Estimates, from a fitted model

ML-estimated static dielectric constant:
W₀.₇₅Mo₀.₂₅F₆ [Pnma, No. 62] | 5.7
Ti₂TaScO₆ | 18.3
BaRh2(N2O7)2 | 6.0
WMgCa₂Se₆ | 15.0
MoK₂SO₇ | 6.8
Hg₂NaNO₅ | 10.1
Cu₅Zn₄Se₃O₁₈ | 8.6
Ba₁.₄Sr₀.₆InNbMo₀.₀₂O₆.₀₆ | 31.3
ZrAgS2 | 24.2
LaYb₀.₈₅Er₀.₁₅O₃ | 25.6
PbTi₀.₆Sn₀.₄O₃ | 702
Cu₂Ho₀.₈₅Co₀.₁₅NbCe₀.₀₁₈O₆.₀₃₆ [Fm-3m, No. 225] | 18.2
C₃N | 4.23
Gd₀.₀₂Sc₀.₉₈PrO₃ [Pnma, No. 62] | 25.0
As₂S₂O₃ | 8.1
Ba₂HoNbCe₀.₀₁₇₆Nd₀.₀₀₀₄O₆.₀₃₆ [Fm-3m, No. 225] | 40.5